Machine-learning estimates, not calculations

Compound; Functional; Ideal work of separation [J m-2]
P63mc CdS(0001)B on R-3m Sb2Te2Se(0001); ML-estimated r2SCAN+rVV10; 0.35